Machine-learning estimates, not calculations

Task: estimate the surrogate r2SCAN+rVV10 result for 3C-Ag(111) on monoclinic indium germanate (010) (remark: this method failed a lab check: work of separation).
Answer: work of separation 1.21 J/m²

Q: What does surrogate r2SCAN+rVV10 give for P-62m Pd2Si(0001) on I-4 Zr3Te(101)?
A: The work of separation is 3.14 J/m².